Estimated by a model fitted to DFT

Compound, Method, Remark, Result
6H SiC(0001)B covered by hexagonal Mg(101̄0), surrogate r2SCAN+rVV10, this method failed a lab check: work of separation, interface separation energy 3 J/m^2
rhombohedral RbNdS₂(101̄1) covered by C40 NbGe₂(101̄0), surrogate r2SCAN+rVV10, this method failed a lab check: work of separation, interface separation energy 0.83 J/m^2
body-centered tetragonal In(101) covered by trigonal Ni₂In₃(101̄0), surrogate r2SCAN+rVV10, -, interface separation energy 1.93 J/m^2
TiSi₂(021) [Cmcm] covered by orthorhombic Ru₅Si₃(010), surrogate r2SCAN+rVV10, -, interface separation energy 4.4 J/m^2
cubic AlAs(110) covered by rhombohedral BaGeF₆(011̄2), surrogate r2SCAN+rVV10, -, interface separation energy 0.47 J/m^2
P4/nmm LaCuOS(102) on Pm-3m KZnF3(100), surrogate r2SCAN+rVV10, -, interface separation energy 1.11 J/m^2
cubic Y₂O₃(110) covered by monoclinic Zn₂V₂O₇(021), surrogate r2SCAN+rVV10, -, interface separation energy 0.87 J/m^2
CaSnO₃(001)/Ca(111) interface, surrogate r2SCAN+rVV10, this method failed a lab check: a work of adhesion's change between two substrates, work of interfacial separation per unit area 3.23 J/m^2
MgSiN₂(100)/RuAl(110) interface, surrogate r2SCAN+rVV10, this method failed its lab check, work of interfacial separation per unit area 2.22 J/m^2
cubic VN(100) covered by hexagonal Dy(101̄1), surrogate r2SCAN+rVV10, -, interface separation energy 2.88 J/m^2
tetragonal CoPt(100) covered by L21 Co₂FeAl(110), surrogate r2SCAN+rVV10, -, interface separation energy 4.05 J/m^2
chalcopyrite AgAlTe₂(101) covered by α-Ga(100), surrogate r2SCAN+rVV10, this method failed a lab check: work of separation, interface separation energy 0.64 J/m^2
rutile CoF₂(100) covered by trigonal BaSb₂O₆(101̄2), surrogate r2SCAN+rVV10, -, interface separation energy 0.83 J/m^2
monoclinic HfO₂(101̄) covered by rhombohedral LiPb(011̄2), surrogate r2SCAN+rVV10, this method failed a lab check: work of separation, interface separation energy 1.25 J/m^2
tetragonal MgSiAs₂(100) covered by orthorhombic Pt₂Ge₃(100), surrogate r2SCAN+rVV10, this method failed a lab check: work of separation, interface separation energy 2.07 J/m^2
tetragonal YSi₂(001) covered by tetragonal Ta₂Ni(211), surrogate r2SCAN+rVV10, -, interface separation energy 4.08 J/m^2
PbFCl-type NdOCl(001) covered by fluorite ThO₂(110), surrogate r2SCAN+rVV10, -, interface separation energy 0.51 J/m^2
P63/mmc AuSn(10-11) on P6/mmm LaZn5(11-21), surrogate r2SCAN+rVV10, -, interface separation energy 2.23 J/m^2
tetragonal Na₂HgO₂(001) covered by cubic Si(100), surrogate r2SCAN+rVV10, -, interface separation energy 0.32 J/m^2
P4/mmm CoPt(100) on Pnma BaCeO3(001), surrogate r2SCAN+rVV10, this method failed a lab check: work of separation, interface separation energy 1.86 J/m^2
orthorhombic BiInO₃(010) covered by cubic YPd₃(110), surrogate r2SCAN+rVV10, this method failed a lab check: work of separation, interface separation energy 2.52 J/m^2
orthorhombic RbO(011) covered by cubic RbCaF₃(110), surrogate r2SCAN+rVV10, -, interface separation energy 0.24 J/m^2
orthorhombic IrSi(010) covered by hexagonal Pm(0001), surrogate r2SCAN+rVV10, -, interface separation energy 3.62 J/m^2
tetragonal CaMoO₄(001) covered by orthorhombic ScGe(111), surrogate r2SCAN+rVV10, this method failed a lab check: work of separation, interface separation energy 1.12 J/m^2
ZnO(112̄0)/CoAl(110) interface, surrogate r2SCAN+rVV10, this method failed a lab check: a work of adhesion's change between two substrates, work of interfacial separation per unit area 1.64 J/m^2
Pm-3m YPd3(111) on R-3c Ga2O3(0001), surrogate r2SCAN+rVV10, this method failed a lab check: work of separation, interface separation energy 2 J/m^2
orthorhombic CaAg(001) covered by tetragonal NbP(001), surrogate r2SCAN+rVV10, -, interface separation energy 2.26 J/m^2
trigonal SrMg₂N₂(101̄1) covered by orthorhombic Rb₂PtS₂(011), surrogate r2SCAN+rVV10, -, interface separation energy 0.48 J/m^2
Ni₂Si(101)/CoAl(110) interface, surrogate r2SCAN+rVV10, "this method has passed no lab check, and failed one on pairs that react", work of interfacial separation per unit area 3.68 J/m^2
P-4m2 Ga2AsP(100) [zincblende (110)] on Fm-3m Mg2Sn(110), surrogate r2SCAN+rVV10, -, interface separation energy 0.92 J/m^2
bcc Mo(110) covered by α-Al(111), surrogate r2SCAN+rVV10, -, interface separation energy 4.39 J/m^2
SnSe(010) [Cmcm] covered by monoclinic As₂Se₃(010), surrogate r2SCAN+rVV10, -, interface separation energy 0.35 J/m^2